Estimates from a network trained on simulations for materials that may not exist:

Calculations on a nickel arsenide/In2AsP (001) Schottky junction with ML-r2SCAN with HSE06 band edges (remark: this method failed a lab check) yield an electron barrier of 0.0 eV.

With ML-DFT-r2SCAN, we obtain for an orthorhombic Zn4Si10O23F2(010) slab (P2_12_12, no. 18) an ionization potential of 7.6 eV.

Calculations on a-La0.61Al0.39O0.673N0.551 with ML-DFT-r2SCAN (remark: a learned potential made the glass) yield a static dielectric constant of 23.

With ML-r2SCAN+D3, we obtain for amorphous Sb30As17S53 (remark: a learned potential made the glass) an estimated gap without tail states of 1.8 eV.

With ML-r2SCAN+rVV10, we obtain for tetragonal KRb2SbSe5 (I-42m, no. 121) a shear modulus of 9 GPa.

Calculations on triclinic Sc2Te2S2O13 (P-1, no. 2) with ML-DFT-r2SCAN yield an electronic permittivity of 3.4.

Calculations on the O self-interstitial (O_i) in tetragonal lanthanum vanadate (I4_1/amd, no. 141) with ML-DFT-HSE06 (remark: further charges may be stable) yield a transition level above valence band (+1/0) of 1.0 eV.

With ML-r2SCAN+rVV10, we obtain for monoclinic Cs4Te2Se3S (Pm, no. 6) an estimated band gap of 1.1 eV.

With ML-DFT-r2SCAN, we obtain for a hexagonal ZnAlGeN3(10-11) slab (P6_1, no. 169) an ionization potential of 5.4 eV.

Calculations on tetragonal dizirconium silicide (001)/α-Pt2Si (112) with ML-r2SCAN+rVV10 (remark: this method failed a lab check) yield a work of separation of 4.3 J/m².

With ML-r2SCAN+rVV10, we obtain for monolayer SnSe on Re(0001) a unrelaxed work of separation of 2.7 J/m².

With ML-DD-RSH-CAM, we obtain for a Hf antisite on the In site (Hf_In) in monoclinic In2Hf2O7 (C2/m, no. 12) (remark: further charges may be stable) a transition level above valence band (0/-1) of 6.1 eV.

Calculations on triclinic MnHf2TaN5 (P-1, no. 2) with ML-DFT-HSE06 yield an estimated band gap of 1.7 eV.

Calculations on a Ga0.0625In0.9375As/In0.6875Ga0.3125As0.6875P0.3125 heterostructure on In0.625Ga0.375As0.5Sb0.5(001) with ML-HSE06 with spin–orbit coupling (remark: this method failed a lab check) yield an electron barrier from the first layer into the second of 0.2 eV.

Calculations on amorphous Al91Ti9 oxide with ML-r2SCAN with HSE06's shift (remark: a learned potential made the glass; this method failed a lab check) yield an estimated Tauc gap of 4.3 eV.

Calculations on amorphous Sn51Sb27Si22 oxide with ML-r2SCAN with HSE06's shift (remark: a learned potential made the glass; this method failed a lab check) yield an estimated Tauc gap of 2.9 eV.

Calculations on a C14 NbMn2(10-10) slab with ML-DFT-r2SCAN yield a work function of 4.1 eV.

With ML-DFT-HSE06, we obtain for orthorhombic HgSiSe3 (Pnma, no. 62) an estimated band gap of 2.0 eV.

With ML-DFT-r2SCAN, we obtain for Zr/Sr site exchange in orthorhombic strontium zirconate (Pnma, no. 62) (charge: 0) an energy to exchange two nearby atoms of 3.7 eV.

Calculations on an orthorhombic TiRuSb(101) slab (Pnma, no. 62) with ML-DFT-r2SCAN yield a surface energy of 1.2 J/m2.

Calculations on a-(SiO2)0.788(Al2O3)0.121(B2O3)0.091 with ML-r2SCAN+rVV10 (remark: a learned potential made the glass) yield a Young's modulus of 64 GPa.

Calculations on tetragonal krypton difluoride (101) contacted by trigonal tantalum hemicarbide (0001) with ML-r2SCAN+rVV10 with HSE06 band edges (remark: this method failed a lab check) yield an electron barrier of 1.0 eV.

Calculations on monoclinic strontium bromide (Cm, no. 8) with ML-r2SCAN+rVV10 yield an electron effective mass of 0.4 m_e.

Calculations on triclinic Sr4Ca3Zn2N6 (P1, no. 1) with ML-DFT-r2SCAN yield an electronic permittivity of 6.1.

With ML-DFT-r2SCAN, we obtain for orthorhombic barium digermanide a hole mass of 0.5 m_e.

Calculations on a neutral vacant Mg site (Va_Mg) in monoclinic Mg3GaN3 (C2/m, no. 12) (Mg-rich) with ML-DFT-r2SCAN yield a formation energy of 4.7 eV.

Calculations on the Se self-interstitial (Se_i) in orthorhombic KAg2NbSe4 (Ama2, no. 40) with ML-DFT-HSE06 (remark: further charges may be stable) yield a transition level above valence band (0/-1) of 1.7 eV.

With ML-DFT-r2SCAN, we obtain for orthorhombic Rb2C3O3N3H (Cmcm, no. 63) an electronic permittivity of 2.5.

With ML-DFT-r2SCAN, we obtain for hexagonal BaAg2SiTe4 (P6_3, no. 173) an electronic permittivity of 8.

With ML-DFT-r2SCAN, we obtain for HfCu3 (P-6m2) a plasma frequency of 5.1 eV.

With ML-DFT-r2SCAN, we obtain for Sc6ZnO4(AsO4)4 (P1) a hole mass of 10 m_e.

Calculations on rhombohedral HfCr(PO4)3 (R3c, no. 161) with ML-DFT-r2SCAN yield a hole mass of 5 m_e.